Approximate values from a learned model for real and hypothetical materials (not first-principles results).

We ran an ML model of a learned potential on a-Si<sub>0.55</sub>Y<sub>0.3</sub>La<sub>0.15</sub>O<sub>0.98</sub>N<sub>0.53</sub> and found that its mass density is 4.23 g cm⁻³.
We ran an ML model of a learned potential on amorphous Si86Ta14 oxide and found that its mass density is 2.88 g cm⁻³.